Ba3LaIrSe6 (space group P-1), at 300 K / ML-DFT (r2SCAN) / isotopically pure lattice thermal conductivity: 1.3 W/(m K)
Ag$_2$AlFeO$_4$ (space group C2/m), temperature: 300 / ML-DFT (r2SCAN) / mean lattice thermal conductivity with one isotope of each element at 300 K by the Boltzmann equation in r2SCAN: 24 W/(m K)
CrO$_8$RuSr$_4$ (space group Cmmm), at T = 300 K / ML-r2SCAN+U / isotopically pure lattice thermal conductivity: 5 W/(m K)
In$_2$SeTe$_2$ (space group C2/m), at T = 300 K / ML-r2SCAN+rVV10 / isotopically pure lattice thermal conductivity: 1.5 W/(m K)
BeS (space group F$\bar{4}$3m), temperature: 300 / ML-r2SCAN+rVV10 / mean lattice thermal conductivity with one isotope of each element at 300 K by the Boltzmann equation in r2SCAN: 186 W/(m K)
AlInMnS$_4$ (space group I$\bar{4}$), at T = 300 K / ML-r2SCAN+rVV10 / isotopically pure lattice thermal conductivity: 8 W/(m K)
Al$_2$Cd$_{15}$Se$_{20}$Ti (space group P1), at T = 300 K / ML-r2SCAN+rVV10 / isotopically pure lattice thermal conductivity: 1.8 W/(m K)
AsLiO$_3$ (space group C2/c), temperature: 300 / ML-DFT (r2SCAN) / mean lattice thermal conductivity with one isotope of each element at 300 K by the Boltzmann equation in r2SCAN: 2.1 W/(m K)
Ga2SiSe (space group I-42d) / ML-DFT (r2SCAN) / mean lattice thermal conductivity with one isotope of each element at 300 K by the Boltzmann equation in r2SCAN: 12 W/(m K)
K2Cu2HfTe4 (space group P-1) / ML-DFT (r2SCAN) / mean lattice thermal conductivity with one isotope of each element at 300 K by the Boltzmann equation in r2SCAN: 0.6 W/(m K)
GdBO3 (space group Pm) / ML-DFT (r2SCAN) / mean lattice thermal conductivity with one isotope of each element at 300 K by the Boltzmann equation in r2SCAN: 3.0 W/(m K)
SrTe$_5$Zn$_4$ (space group P3m1) / ML-r2SCAN+rVV10 / mean lattice thermal conductivity with one isotope of each element at 300 K by the Boltzmann equation in r2SCAN: 3.0 W/(m K)
LiCdSbO4 (space group Imma) / ML-DFT (r2SCAN) / mean lattice thermal conductivity with one isotope of each element at 300 K by the Boltzmann equation in r2SCAN: 6 W/(m K)
BaMg$_2$Se$_3$ (space group Immm), at T = 300 K / ML-DFT (r2SCAN) / isotopically pure lattice thermal conductivity: 2.3 W/(m K)
Fe$_2$S$_2$Se (space group Cc), at T = 300 K / ML-DFT (r2SCAN) / isotopically pure lattice thermal conductivity: 4 W/(m K)
Ca$_2$N$_8$Sn$_5$ (space group P$\bar{1}$), at T = 300 K / ML-DFT (r2SCAN) / isotopically pure lattice thermal conductivity: 5 W/(m K)